Machine-learning estimates, not calculations

One P atom in place of a host Hf atom and the P-on-Hf substitution on neighbouring sites in polar orthorhombic HfO2 was studied in surrogate HSE06 (remark: shallow levels aren't counted), where its transition level above valence band (-2/-4) equals 5.23 eV.